Compound & Functional & Intergranular segregation free energy [eV] \\
\hline
Hg-doped Ag at 500 K & ML-r2SCAN meta-GGA & -0.14 \\
Ge-doped W at 600 K & ML-r2SCAN meta-GGA & -1.51 \\
Tc-doped Au at 750 K & ML-r2SCAN meta-GGA & -0.10 \\
Sr in Cu at 850 K & ML-r2SCAN meta-GGA & -1.93 \\
Tc-doped Al at 850 K & ML-r2SCAN meta-GGA & -0.27 \\
C-doped Co at 600 K & ML-r2SCAN meta-GGA & -0.67 \\
In-doped Pd at 600 K & ML-r2SCAN meta-GGA & -0.10 \\
I-doped Ni at 650 K & ML-r2SCAN meta-GGA & -1.32 \\
Ta-doped Pd at 850 K & ML-r2SCAN meta-GGA & -0.03 \\
H-doped Cu at 750 K & ML-r2SCAN meta-GGA & -0.20 \\
Zr-doped Ta at 900 K & ML-r2SCAN meta-GGA & -0.51 \\
Fe-doped Ag at 550 K & ML-r2SCAN meta-GGA & -0.10 \\
As-doped Au at 450 K & ML-r2SCAN meta-GGA & -0.40 \\
Mg-doped Ta at 400 K & ML-r2SCAN meta-GGA & -0.64 \\
H-doped Al at 550 K & ML-r2SCAN meta-GGA & -0.20 \\
Si-doped Co at 650 K & ML-r2SCAN meta-GGA & -0.28 \\
Y-doped Ag at 550 K & ML-r2SCAN meta-GGA & -0.42 \\
N-doped Pd at 600 K & ML-r2SCAN meta-GGA & -0.36 \\
Mo-doped Co at 800 K & ML-r2SCAN meta-GGA & -0.28 \\
Mg-doped Cu at 850 K & ML-r2SCAN meta-GGA & -0.44 \\
Zn-doped Al at 900 K & ML-r2SCAN meta-GGA & -0.16 \\
Sr-doped Ru at 900 K & ML-r2SCAN meta-GGA & -1.63 \\
O in Ta at 650 K & ML-r2SCAN meta-GGA & -1.37 \\
O-doped Al at 400 K & ML-r2SCAN meta-GGA & -0.37 \\